Surrogate-model predictions (not simulated directly)

ML-DFT-r2SCAN run on Ni2SbScSnZr(0001) surface in R3m, rhombohedral finished: ionization energy = 3.72 eV
ML-r²SCAN+rVV10 run on GaNa4Rh3S8(0001) surface in R-3m, rhombohedral finished: ionization energy = 2.46 eV
ML-DFT-r2SCAN run on BiCa2N4Sb(010) surface in Pmn2_1, orthorhombic finished: ionization energy = 3.86 eV
ML-r²SCAN+rVV10 run on RbCuTe in P4/nmm, (001) surface finished: ionization energy = 1.53 eV
ML-DFT-r2SCAN run on BONH2 in Cc, (010) surface finished: ionization energy = 5.98 eV
ML-DFT-r2SCAN run on Br2Cl4CrLa(0001) surface in R32, rhombohedral finished: ionization energy = 7.52 eV
ML-DFT-r2SCAN run on Ga2GeO5(11-1) surface in C2, monoclinic finished: ionization energy = 7.70 eV
ML-DFT-r2SCAN run on Be19GeN10O2(20-23) surface in P6_3/mmc, hexagonal finished: ionization energy = 3.94 eV
ML-r²SCAN+U+rVV10 run on P2W2S11 in P-1, (1-10) surface finished: ionization energy = 5.90 eV
ML-r²SCAN+rVV10 run on LaO3P(010) surface in P2_1/c, monoclinic finished: ionization energy = 5.51 eV
ML-DFT-r2SCAN run on K4O9Tc2Y2(11-3) surface in P-1, triclinic finished: ionization energy = 2.53 eV
ML-DFT-r2SCAN run on O11Te4Tl2(001) surface in P2_1/c, monoclinic finished: ionization energy = 6.24 eV
ML-r²SCAN+rVV10 run on MgSnN2 (magnesium tin nitride) in I-42d, tetragonal, (112) facet finished: ionization energy = 4.92 eV
ML-DFT-r2SCAN run on ordered CdTe0.75S0.25(11-20) surface in R3m, rhombohedral finished: ionization energy = 5.65 eV
ML-DFT-r2SCAN run on Ag3NbSe4(100) surface in P-43m, cubic finished: ionization energy = 4.46 eV
ML-DFT-r2SCAN run on CaCdO8Te2(100) surface in I-4m2, tetragonal finished: ionization energy = 7.95 eV
ML-DFT-r2SCAN run on GeKSe3(0001) surface in R-3, rhombohedral finished: ionization energy = 4.53 eV
ML-DFT-r2SCAN run on Cu3GdO8Pb2Sr2(112) surface in P4/mmm, tetragonal finished: ionization energy = 4.28 eV
ML-DFT-r2SCAN run on LaMg2N4P(100) surface in I-42m, tetragonal finished: ionization energy = 4.73 eV
ML-DFT-r2SCAN run on ordered Cd0.5Zn0.5Se(110) surface in I-42d, tetragonal finished: ionization energy = 5.99 eV
ML-r²SCAN+rVV10 run on S2SeZr(100) surface in P2_1/m, monoclinic finished: ionization energy = 5.57 eV
ML-DFT-r2SCAN run on Sb2O5 (diantimony pentoxide) in Pmmn, orthorhombic, (010) facet finished: ionization energy = 8.38 eV
ML-DFT-r2SCAN run on Mg40BaZn7N32 in Imm2, (010) surface finished: ionization energy = 3.30 eV
ML-r²SCAN+rVV10 run on Rb2Se (rubidium selenide) in P6_3/mmc, hexagonal, (0001) facet finished: ionization energy = 2.43 eV